# Surrogate-model predictions for possibly hypothetical materials (not first-principles results)

With ML-r²SCAN+rVV10, we obtain for melt-quenched amorphous Te-Zn-Sb (29 at.% Zn and 25 at.% Sb, balance Te) (remark: a learned potential made the glass) an energy of formation of -0.21 eV per atom.
Calculations on Pd2Si(0001) with a TiRe(110) overlayer with ML-r²SCAN+rVV10 (remark: this method failed a lab check) yield an interfacial work of separation of 4.08 J/m².